Surrogate-model predictions

According to ML-estimated r2SCAN+rVV10, the Ta(110)/CuAl2-type Ta2Si(112) interface (remark: this method has passed no lab check, and failed one on pairs that react) has an ideal work of separation (W_sep) of 4.68 J/m^2. At the ML-estimated r2SCAN+rVV10 level, the Y(0001)/Al-terminated 211 MAX-type Ti2AlC(0001) interface (remark: this method has passed no lab check, and failed one on pairs that react) shows an ideal work of separation (W_sep) of 2.67 J/m^2. According to ML-estimated r2SCAN+rVV10, YScO3(100) [Pnma] covered by LaRhO3(100) [Pnma] has a separation work of 3.35 J/m^2. According to ML-estimated r2SCAN+rVV10, Cmcm HfSi2(010) on C2/m NbAs2(20-1) has a separation work of 2.78 J/m^2.